Crystal & Symmetry & Case & Functional & Result \\
\hline
As14 Be7 I18 In14 Li1 Rh1 & No. 2 & (100) slab & ML-r2SCAN+rVV10 & γ$_{surf}$ 0.27 J/m^2 \\
Bi1 Cs3 Rh1 Se4 Y1 & No. 14 & - & ML-r²SCAN & low-frequency dielectric constant 14.8 \\